# Predictions of a model fitted to DFT for possibly hypothetical materials (not calculations)

ML-r2SCAN+rVV10 predicts that AlGa2Sn9Sb9 (P-1) has a ΔH$_{f}$ of -0.03 eV/atom. ML-DFT-r2SCAN gives rhombohedral HfTiN$_{2}$ (R$\bar{3}$m, #166) a ΔH$_{f}$ of -1.89 eV/atom. ML-r2SCAN+rVV10 gives rhombohedral NaSr$_{3}$SiS$_{3}$ (R3m, #160) a ΔH$_{f}$ of -1.82 eV/atom. ML-DFT-r2SCAN predicts that tetragonal SrAu$_{5}$Hg (I$\bar{4}$m2, #119) has a ΔH$_{f}$ of -0.39 eV/atom. ML-DFT-r2SCAN predicts that triclinic Ti$_{2}$NbZn$_{5}$Cr$_{2}$Co$_{2}$Ir$_{2}$ (P1, #1) has a ΔH$_{f}$ of -0.28 eV/atom. ML-DFT-r2SCAN gives orthorhombic Ta$_{3}$VGa$_{2}$N$_{2}$ (Immm, #71) a ΔH$_{f}$ of -0.75 eV/atom. ML-DFT-r2SCAN gives hexagonal YZrN (P$\bar{6}$m2, #187) a ΔH$_{f}$ of -1.22 eV/atom. ML-DFT-r2SCAN predicts that rhombohedral AgAu$_{5}$Se$_{3}$ (R3m, #160) has a ΔH$_{f}$ of -0.01 eV/atom.